# A fitted model's guesses

| formula | space group | case | theory | remark | result |
|---|---|---|---|---|---|
| tetragonal chromium iron arsenide (CrFe$_{3}$As$_{4}$) | P$\bar{4}$2m, #111 | (110)-oriented surface | ML-DFT-r2SCAN | - | surface energy γ 0.71 J m⁻² |
| orthorhombic Ru$_{4}$Si$_{3}$(001)/cubic boron arsenide (110) | - | - | ML-r2SCAN+rVV10 | this method failed a lab check | work of interfacial separation 2.46 J m⁻² |
| amorphous silica/crystalline V$_{3}$WN$_{4}$ interface | - | - | ML-DFT-r2SCAN | a learned potential made the glass; this method failed a lab check | Φ$_{m}$,eff 3.83 eV |
| Ba3Lu2O6 | Cmce | - | ML-r2SCAN, quasi-harmonic to first order | - | r²SCAN orientation-averaged coefficient of linear thermal expansion at 300 K 10.9 ppm/K |
| rhombohedral ordered Cd$_{0.5}$Zn$_{0.5}$S | R3m, #160 | (11$\bar{2}$0)-oriented surface, from the bulk band edges | ML-DFT-r2SCAN | - | E$_{vac}$ − E$_{VBM}$ 6.15 eV |
| orthorhombic calcium indium chloride (Ca$_{2}$InCl$_{5}$) | Cmcm, #63 | - | ML-DFT-HSE06 | - | estimated band gap E$_{g}$ 4.51 eV |
| monoclinic C$_{6}$H$_{6}$BrCuThO$_{4}$ | P2$_{1}$/c, #14 | - | ML-DFT-HSE06 | - | estimated band gap E$_{g}$ 3.78 eV |
| SiSeS | P21/c | Sb on Se's site | ML-DFT-HSE06 | further charges may be stable | ε(0/-1) − E$_{v}$ 2.03 eV |